Values estimated by a neural network for real and hypothetical materials (not calculations):

At the ML-r²SCAN level, an isolated Sn solute atom in fcc elemental rhodium shows an enthalpy of dissolution of the solute from its elemental form of -0.70 eV.
At the ML-r²SCAN level, RaHf(PO4)2 (C2/m) shows an ε_s of 11.4.
At the ML-r²SCAN level, MgCd2Sb6 (F222) shows an ε_s of 20.6.
According to ML-r2SCAN with HSE06's shift, a-Ta2O5-MgO (molar ratio 94.2:5.8) (remark: a learned potential made the glass; this method failed a lab check) has an estimated optical gap E_opt from Tauc extrapolation of 4.66 eV.
At the ML-r²SCAN level, V_Mn^0 in Mn13Si2 (P-1) (Mn-rich) shows an E_f of 1.06 eV.
According to ML-PBEsol, a neutral Sr vacancy in Sr4InGaFe12 (P2/m) (Sr-rich) has an E_f of 2.16 eV.
At the ML-r²SCAN level, RbTa2PS10 (Pc) (remark: without LO-TO splitting) shows a highest-frequency Γ mode without LO–TO splitting of 607 cm⁻¹.
According to ML-r²SCAN, Ba3Ag4Al2 (C2/m) has a ΔE_f of -0.24 eV per atom.
At the ML-RPBE level, an Y4GaC2(130) slab (Cmcm) shows an adsorption energy of CO calculated with the RPBE functional of -2.08 eV.
According to ML-r2SCAN+rVV10, K2VSeS2 (P-1) has an estimated E_gap of 0.76 eV.
At the ML-r2SCAN+rVV10 level, MgInNpBr6 (P-31c) shows an effective mass of a hole (m*_h) of 4.5 mₑ.
According to ML-r2SCAN+rVV10, the (100) surface of KEu(SO4)2 (P-1) has a surface formation energy of 0.41 J m-2.